Surrogate-model predictions

Task: estimate the ML-HSE06 result for the complex formed by gallium on the phosphorus site and indium replacing gallium (GaP–InGa) in zinc blende GaP (remark: shallow levels aren't counted).
Answer: (+/0) defect level below the bottom of the conduction band 1.82 eV